Estimates from a network trained on simulations for known or invented materials (not first-principles results)

a-(P2O5)0.6(SiO2)0.4 was studied in ML-r2SCAN with HSE06's shift (remark: a learned potential made the glass; this method failed a lab check), where its estimated Tauc gap equals 7.45 eV.
Within ML-DFT (PBEsol), Mn4Ga intermetallic in R-3m, no. 166 is found to have a phonon-limited resistivity at 300 K of 71 μΩ cm.
The (110) surface plane of Ba2NiSn3 intermetallic in Fmmm, no. 69 was studied in ML-r2SCAN meta-GGA, where its surface energy equals 0.60 J/m2.
Within ML-r2SCAN with HSE06 band edges, a substitutional vanadium impurity at the Si site in P4Si3 in P-43m, no. 215 (growth conditions giving the lowest defect formation energy) (remark: further charges may be stable) is found to have a formation energy with Fermi level in mid gap of 1.92 eV.